Estimates, from a fitted model

For each compound: ML-estimated atomic volume Ω [Å³]; ML-estimated formation enthalpy [eV per atom]; ML-estimated bulk modulus B [GPa]; ML-estimated total thermal conductivity [W/(m K)]
BaScBS4 | 21.9 -1.71 46.2 1.4
Zn22B | 14.87 -0.03 76 60
As11Na3 | 25.8 -0.20 20.3 1.4
MnAu(F2N)2 | 15.45 -1.28 24.7 1.2
SrNdFe2O5 | 12.73 -2.58 131 3.2
LiBr0.7I0.3 | 23.2 -1.68 23.7 1.0
MnHo6 | 28.9 -0.05 46.1 1.1
In0.75Ga0.25 | 24.4 -0.04 44.1 60
GaP2 | 18.94 -0.36 71 7.5
Sr3Ca3FeC7O21 | 11.92 -2.38 83 2.2
EuCoSbF | 18.88 -1.77 58 4.5
InH6C6ClO2 | 11.91 -0.32 13.8 1.7
Gd3Sn3Pd7 | 19.14 -0.91 108 10
Cu0.9Pd0.1I | 27.9 -0.33 34.5 1.1
BrMnSbSr | 29.9 -1.24 31.8 2.3
CuO4S4Cl2 | 19.41 -0.72 14.4 1.9
WPSNCl6 | 25.9 -0.78 10.1 1.2
Cu2H12C5I3N | 13.88 -0.10 11.8 1.2
Ag3Li2GaCr4O16 | 13.10 -1.59 57 1.3
C10S19 | 26.6 0.20 4.54 5.1
Cs4AlH8O4F7 | 14.60 -2.16 20.6 0.68
La2AlFeO6 | 11.61 -3.25 183 4.7
Na2BaN4O12 | 13.41 -1.04 25.8 1.3
BaCs2V6Se5O27 | 15.14 -1.92 38.0 1.3
EuZnBi2O5 | 15.59 -1.90 67 1.5
SrAgPS4 | 23.0 -0.98 38.5 0.8
BSeBr | 26.2 -0.34 11.6 4.3
BaV2Fe2O8F2 | 13.56 -2.50 70 2.4
YbH3NCl3 | 16.14 -1.44 23.3 2.1
Ga7H4N3OTl | 14.18 -0.35 46.7 2.2
Ta1.92Rb0.08H | 13.17 -0.10 188 27
In0.3Y0.7N [P6_3mc] | 15.14 -1.35 135 5.7